Estimated by a model fitted to DFT

Task: estimate the ML-HSE06 result for the nearest-neighbour pair of a single In vacancy and Lu occupying one In site in zinc-blende InP.
Answer: binding energy (positive if they attract) (Lu_In(0) + v_In(0) → Lu_In–v_In(0)) 0.2 eV